ML-r2SCAN gives SrCaHgO3 (space group C2/m) (at 300 K) a median phonon MFP for thermal transport of 34.5 nm.

ML-r2SCAN gives Sc3Ru2Rh (space group P4/mmm) a total DOS at the Fermi energy calculated with SOC of 0.536 per eV per atom.

ML-r2SCAN+U predicts that Zr3(PSe4)4 (space group P2_1/c) has a valence-band density-of-states effective mass of 3.30 m0.

ML-r2SCAN predicts that Ba2AuGa4Si3 (space group P-4m2) has a hyperbolic bandwidth of 0.002 eV.

ML-r2SCAN predicts that Ca2SmCu2TaO8 (space group P4/mmm) has a me* along c of 9.2 m0.

ML-r2SCAN predicts that Y2Mg12Sc12Ni2Bi3 (space group Pm) has an interband ε2 at 1.25 eV of 27.6.

ML-r2SCAN+rVV10 predicts that Sn8H12O2 (space group P-1) has a speed of longitudinal sound waves of 2.25 km s⁻¹.

ML-r2SCAN gives SrRh2SnP (space group P4/nmm) an imaginary dielectric function ε2(633 nm) of 13.0.

ML-r2SCAN+rVV10 predicts that Ra2SiO4 (space group C2/c) has a transverse sound velocity of 1.96 km s⁻¹.

ML-r2SCAN predicts that Cu2VIn (space group P4/mmm) has a formation energy per atom including spin-orbit coupling of 0.01 eV per atom.

ML-r2SCAN gives Mn2CrO6 (space group Pbcn) a Js of 0.950 T.

ML-r2SCAN predicts that ZnRuTeS6 (space group P4_2nm) (temp. 300 K) has a median group speed of heat-conducting phonon modes of 2.74 km s⁻¹.

ML-r2SCAN predicts that ScCr4Al8 (space group P4/nmm) has an interband ε2 at 0.5 eV of 46.

ML-r2SCAN+rVV10 predicts that Th4Ge3S (space group R-3m) has an interband ε2 at 3 eV of 12.1.

ML-r2SCAN predicts that CaMn2Ge9 (space group P6/mmm) has an unscreened free-electron (Drude) plasma energy of 2.94 eV.

ML-r2SCAN predicts that YRh2Al9 (space group I4_1/amd) has an interband ε2 at 0.5 eV of 88.

ML-r2SCAN gives Mo2GdF2 (space group P-3m1) a −ε′/ε″ (633 nm) of 0.00.

ML-r2SCAN predicts that YMg3 (space group Pnma) has a reflectance at the dip of 55.8 %.

ML-r2SCAN gives Na2C2O5 (space group P1) a band-gap shift per unit pressure of 79 meV/GPa.

ML-r2SCAN+rVV10 predicts that Al2SiSeS2 (space group P-1) has a band-gap shift per unit pressure of -117 meV/GPa.

ML-r2SCAN+rVV10 predicts that PbSeS3 (space group P2_1/m) has a highest long-wavelength LO phonon frequency ωLO of 446 cm^-1.

ML-r2SCAN predicts that Hf2TcAuC (space group P4/mmm) has an absorptive part ε2 of the interband dielectric function averaged from 800 to 2500 nm of 24.3.

ML-r2SCAN+U shifted to the HSE06 gap gives CsBa2Cr2F11 (space group I4/mmm) a real part of the complex refractive index at 589 nm of 1.51.

ML-r2SCAN gives the neutral aluminum vacancy (V_Al) in Nb5Al2C3 (space group R-3m) (Al-rich conditions) a formation energy before geometry optimization of 3.07 eV.